Output of a DFT surrogate

Crystal	Symmetry	System	Functional	Remark	Result
monoclinic Rb2NiO3	P21	-	ML-r²SCAN+rVV10	-	effective mass of a hole (m*_h) 14.1 m_e
amorphous Al2O3/Ta3Sr interface	-	-	ML-DFT-r2SCAN	a learned potential made the glass	unrelaxed work of separation 2.12 J/m2
CdZn7P16	Amm2	-	ML-r²SCAN and r²SCAN+rVV10	-	ε(0) 10.9
amorphous HfO2/crystalline IrPt interface	-	-	ML-DFT-r2SCAN	a learned potential made the glass	unrelaxed work of separation 1.41 J/m2
ML InSe/NiAl (110) interface	-	-	ML-r²SCAN+rVV10 with HSE06 band edges	this method failed a lab check	barrier height Φ_Bn 0.49 eV
a-(SrO)0.5(SiO2)0.37(MgO)0.13	-	-	ML-r²SCAN with HSE06's shift	a learned potential made the glass; this method failed a lab check	estimated Tauc gap 5.53 eV
CrPOS3	C2/m	-	ML-r²SCAN+rVV10 and PBEsol+U	-	ε(0) 8.9
PbTiO3/LaScO3 on NdGaO3(001)	-	-	an ML model of a dielectric-dependent hybrid + spin-orbit coupling	this method failed a lab check	CBO (second layer relative to the first layer) 2.80 eV
cubic ScMgRhPt (110)	F-43m	-	ML-DFT (LDA)	-	electron work function 4.38 eV
Rb2Zr3OF12	R-3m	-	ML-DFT-HSE06	-	estimated energy gap 7.65 eV
Sc2NiS	Cmcm	-	ML-DFT-r2SCAN	-	estimated energy gap 0.00 eV
triclinic KInGeSeS2	P-1	-	ML-r²SCAN+rVV10	-	m_e* 0.72 m_e
monoclinic Cu2MgO4	C2/m	-	ML-r²SCAN+U	-	estimated energy gap 0.62 eV
rhombohedral Ni3CoO6	R3	-	ML-r²SCAN+U	-	effective mass of a hole (m*_h) 2.73 m_e
monoclinic Rh3Ga4C4	P2/m	-	ML-DFT-r2SCAN	-	formation enthalpy -0.07 eV per atom
tetragonal AgCd2SbS4	I-42m	silver-site vacancy	ML-r²SCAN+rVV10 with HSE06 band edges	further charges may be stable	acceptor ionization energy (0/-1) 0.07 eV
tetragonal BaLaMgSb2P2Pd3	I4/mmm	-	ML-r²SCAN+rVV10	-	plasma frequency 3.38 eV
monoclinic AuSb2F	Cm	-	ML-r²SCAN+rVV10	-	plasma frequency 3.44 eV
rhombohedral Zr3MoC4 (01-18)	R-3m	-	an ML model of the study of adsorption in HSE06 (starting from r²SCAN's structures)	-	E_ads of H2O (HSE06) -0.56 eV
amorphous Hf58Ba15Zr14Ta13 oxide	-	-	ML-r²SCAN+rVV10	a learned potential made the glass	formation energy per atom -3.60 eV per atom
GaAs0.625P0.375/Ge heterojunction grown on In0.125Ga0.875P(110)	-	-	ML-HSE06 + spin-orbit coupling	this method failed a lab check	CBO (second layer relative to the first layer) -0.42 eV
K4Na5Lu2InF18	P-1	-	ML-DFT-r2SCAN	-	formation enthalpy -3.38 eV per atom
PbTiO3/La0.5Bi0.5Al0.25Sc0.75O3 heterojunction grown on NdGaO3(001)	-	-	an ML model of a dielectric-dependent hybrid + spin-orbit coupling	this method failed a lab check	CBO (second layer relative to the first layer) 1.04 eV
monoclinic LuYMgSnO6	P21	oxygen self-interstitial	ML-DD-RSH-CAM	further charges may be stable	(+1/0) donor level above the valence band 1.87 eV